Formula & Symmetry & Method & Mean linear thermal expansion at 300 K by r2SCAN [10⁻⁶/K] \\
\hline
triclinic AgCu$_2$Se$_2$Te$_8$TlZn$_2$ & P$\bar{1}$ & ML-r2SCAN+rVV10, quasi-harmonic to first order & 14.1 \\